formula  space group  system  functional  electron affinity [eV]
Ba₂MnCrO₆(201̄) surface  C2/m  from the bulk band edges  ML-hybrid DFT (HSE06)  2.67
PO₂H(010) surface  P2₁2₁2₁  from the bulk band edges  ML-DFT (r2SCAN)  1.68
SrNiO₂(0001) surface  P6₃/mmc  from the bulk band edges  ML-hybrid DFT (HSE06)  0.50
NiP₂ (nickel diphosphide)  Pna2₁  (100) slab, from the bulk band edges  ML-DFT (r2SCAN)  4.73
NaTeO₃F(001) surface  P2₁/m  from the bulk band edges  ML-hybrid DFT (HSE06)  5.23
HgIn₂SnP₄(001) surface  I4̄2m  from the bulk band edges  ML-r²SCAN+rVV10  4.49
Sn₃MoO₆(0001) surface  P6₃22  from the bulk band edges  ML-hybrid DFT (HSE06)  3.42
MnF₂ (manganous fluoride)  P4₂/mnm  (101) slab, from the bulk band edges  ML-hybrid DFT (HSE06)  2.33
K₂Ca₂IrO₆(100) surface  C2/m  from the bulk band edges  ML-hybrid DFT (HSE06)  1.27
Cs2LiP  Cmcm  (130) surface, from the bulk band edges  ML-hybrid DFT (HSE06)  0.45
CaMg₃Re₄O₁₆(100) surface  Pbcn  from the bulk band edges  ML-hybrid DFT (HSE06)  3.72
Ca6MnO8  Fm-3m  (210) surface, from the bulk band edges  ML-DFT (r2SCAN)  2.26